Sample: Cr3Zn2Cs2O12. Known ML-estimated index of refraction: 1.89.